Surrogate-model predictions

ML-r2SCAN+rVV10 predicts that cubic MgAu(100)/rhombohedral RbLuO2(10-14) (remark: this method failed a lab check: work of separation) has a work of separation W_sep of 0.84 J m-2.
ML-r2SCAN+rVV10 gives trigonal Ti3O(10-10)/cubic TaN(100) a work of separation W_sep of 2.72 J m-2.
ML-r2SCAN+rVV10 predicts that Cu(111)/α-silicon nitride-type Si3N4(10−10) (remark: this method failed its lab check) has a work of separation W_sep of 2.09 J m-2.
ML-r2SCAN+rVV10 gives tetragonal Mo5Si3(100)/cubic Lu2Ti2O7(100) (remark: this method failed a lab check: work of separation) a work of separation W_sep of 1.45 J m-2.
ML-r2SCAN+rVV10 gives tetragonal Mo3B2(201)/monoclinic TaSb2(20-1) a work of separation W_sep of 2.23 J m-2.
ML-r2SCAN+rVV10 predicts that Cu3Au(111)/LiCl(001) (remark: this method failed a lab check: a work of adhesion's change between two substrates) has a work of separation W_sep of 0.38 J m-2.
ML-r2SCAN+rVV10 predicts that orthorhombic MoO3(100)/half-Heusler NbFeSb(100) has a work of separation W_sep of 2.1 J m-2.
ML-r2SCAN+rVV10 gives orthorhombic BiTi8O7(010)/tetragonal LaCuOS(101) (remark: this method failed a lab check: work of separation) a work of separation W_sep of 1.4 J m-2.